{"formula": "I4/mmm Ba2ZnN2(001) on P63mc InN(11-20)", "xc": "ML-r2SCAN+rVV10 with HSE06 band edges", "conduction-band edge of Ba₂ZnN₂ above that of InN [eV]": 1.31}